Approximate values: calculated results with some random noise added.

Approximate DFT (r2SCAN) | N migration by the vacancy mechanism in MoS2 (P63/mmc, bulk 2H, on S's site, paired with a vacancy of S, charge +1) (remark: In r2SCAN, at the highest saddle, a mostly empty level lies below the host's valence edge, so the defect may not quite hold this charge there) | energy of the highest-lying transition state in which the impurity atom moves | 3.5 eV
For Nb migration by the vacancy mechanism in TaC (Fm-3m, rock-salt, on Ta's site, paired with a vacancy of Ta), the energy of the highest-lying transition state in which the impurity atom moves expected from approximate DFT (r2SCAN) is 5.70 eV.
The value we adopt for the approximate DFT (r2SCAN) energy of the highest-lying transition state in which the impurity atom moves of diffusion of W-site Ru via W vacancies in bcc W is about 1.56 eV.
For diffusion of Ni-site Mn via Ni vacancies in fcc Ni, approximate DFT (r2SCAN) gives the energy of the highest-lying transition state in which the impurity atom moves as 0.39 eV.
For the energy of the highest-lying transition state in which the impurity atom moves of diffusion of Zn-site Si via Zn vacancies in zinc blende SeZn (q=0), approximate DFT (r2SCAN) yields 1.63 eV.
Estimated energy of the highest-lying transition state in which the impurity atom moves for diffusion of O-site C via O vacancies in α-quartz GeO$_{2}$ (q=0, unpaired electrons: 2) (approximate DFT (r2SCAN)): about 2.2 eV.
This section concerns diffusion of Ga-site Ti via Ga vacancies in zinc blende GaP (q=-2), whose energy of the highest-lying transition state in which the impurity atom moves in approximate DFT (r2SCAN) is 0.61 eV.
The energy of the highest-lying transition state in which the impurity atom moves that approximate DFT (r2SCAN) assigns to diffusion of Mo-site Mn via Mo vacancies in bcc Mo is 0.9 eV.
Checked the approximate DFT (r2SCAN) energy of the highest-lying transition state in which the impurity atom moves for Ga migration by the vacancy mechanism in Nb (Im-3m, bcc, on Nb's site, paired with a vacancy of Nb) and got 1.06 eV.
Based on approximate DFT (r2SCAN), the energy of the highest-lying transition state in which the impurity atom moves for diffusion of Ta-site Pd via Ta vacancies in bcc Ta is estimated at about 1.6 eV.
This section concerns diffusion of Si-site B via Si vacancies in 3C-CSi (q=0, unpaired electrons: 1), whose energy of the highest-lying transition state in which the impurity atom moves in approximate hybrid DFT (HSE06) is about 6.8 eV.
